| formula | space group | theory | magnetisation [T] |
|---|---|---|---|
| FeSiH7 | #2 | ML-r²SCAN+U+rVV10 | 0.004 |